Estimates from a network trained on simulations for possibly hypothetical materials (not calculations)

Mg3FeO4 in C2/m / ML-r²SCAN+U and HSE06 / electronic contribution to the dielectric constant 3.39
TiGaScCuO₆ in P1̄ / ML-r²SCAN / optical dielectric constant calculated with r2SCAN 5.00
strontium lanthanum indium sulfide (SrLaInS₄) in Pnma / ML-r²SCAN / optical dielectric constant calculated with r2SCAN 5.35
rubidium lithium bismuth oxide (RbLi₆BiO₆) in R3̄m / ML-HSE06 / electronic contribution to the dielectric constant 3.28